Learned estimates of DFT results:

We ran an ML model of a learned potential on amorphous Se69Ta22Al9 oxynitride with 19% N and found that its density is 4.60 g/cm3.

We ran ML-r2SCAN meta-GGA on Y2Mg3Pd4 [P-3m1] and found that its ΔH_f is -0.69 eV per atom.

When amorphous Nb44Y36Hf20 oxide is calculated with ML-r2SCAN+rVV10 (remark: a learned potential made the glass), the elastic modulus (E) is 105 GPa.

We ran ML-r2SCAN+rVV10 on Sr-terminated SrHfO3(010) with a Re(0001) overlayer (remark: this method failed a lab check) and found that its W_sep is 1.05 J m-2.

When the (11-20) surface plane of ZnSiO3 (zinc metasilicate) [#161] (from the bulk band edges) is calculated with ML-HSE06 hybrid DFT, the ionization potential (IP) is 8.79 eV.

When BeScAlSnO6 [#33] is calculated with ML-HSEsol, the electronic contribution to the dielectric constant is 3.55.

When amorphous GaGeTeSe (atomic ratio Ga:Ge:Te:Se = 11:56:27:6) is calculated with an ML model of a learned potential, the density is 5.07 g/cm3.

When K2PtSi5S12(1 0 1) [#140] is calculated with ML-r2SCAN meta-GGA, the E_surf is 0.11 J m-2.

When SrCeAg3 [Cmcm] is calculated with ML-r2SCAN meta-GGA, the ħω_p is 2.83 eV.

We ran ML-r2SCAN+rVV10 on amorphous As52Sb26Se22 (remark: a learned potential made the glass) and found that its elastic modulus (E) is 26.5 GPa.

We ran ML-r2SCAN meta-GGA on the Cu(Hg) alloy at 400 K and found that its ΔG_seg (bulk → GB) is -0.55 eV.

We ran ML-r2SCAN+rVV10 on Rb2Sm2Mg2Pd2Se7S [#2] and found that its ΔH_f is -1.45 eV per atom.

We ran ML-r2SCAN+rVV10 on Pt5Hf4SiS20 [P2/m] and found that its ΔH_f is -1.00 eV per atom.

We ran ML-r2SCAN+rVV10 on Cs2LiAlAsP [#55] and found that its modulus of rigidity is 15.2 GPa.

When K2Na2SeS [#11] (temperature: 300) is calculated with ML-r2SCAN meta-GGA, the mean κ_lat at room temperature with no phonon–isotope scattering (r2SCAN phonon BTE) is 1.33 W/m·K.

When LiNbTe3(11-20) [#161] is calculated with an ML model of the study of adsorption in HSE06 (starting from r2SCAN's structures), the E_ads(N) from HSE06 is 1.03 eV.